| Crystal | Symmetry | Case | Method | Result |
|---|---|---|---|---|
| MnTiGeO5 | P-1 | - | ML-r2SCAN+U and HSE06 | static dielectric constant 32 |
| Rh | Fm-3m | dilute Co solute | ML-r2SCAN | heat of solution from its element 0.2 eV |